β-Ga1.25Al0.75O3–β-In0.25Al0.75GaO3 heterointerface, pseudomorphic on β-Al1.25In0.25Ga0.5O3(010)
functional: an ML model of a dielectric-dependent hybrid + spin-orbit coupling
remark: this method failed a lab check
E_v(β-Al0.75Ga1.25O3) - E_v(β-Al0.75In0.25GaO3): -0.01 eV

β-Ga2O3/β-Al1.5Ga0.5O3 on β-In0.25Ga1.75O3(−201)
functional: an ML model of a dielectric-dependent hybrid + spin-orbit coupling
remark: this method failed a lab check
E_v(β-Ga2O3) - E_v(β-Al1.5Ga0.5O3): 0.33 eV

Sr0.5Pb0.5TiO3/LaAl0.75Lu0.25O3 on LaScO3(001)
functional: an ML model of a dielectric-dependent hybrid + spin-orbit coupling
remark: this method failed a lab check
E_v(Sr0.5Pb0.5TiO3) - E_v(LaAl0.75Lu0.25O3): 0.72 eV

PbSnO3–LaIn0.25Sc0.75O3 heterointerface, pseudomorphic on KNbO3(001)
functional: an ML model of a dielectric-dependent hybrid + spin-orbit coupling
remark: this method failed a lab check
E_v(PbSnO3) - E_v(LaSc0.75In0.25O3): 0.47 eV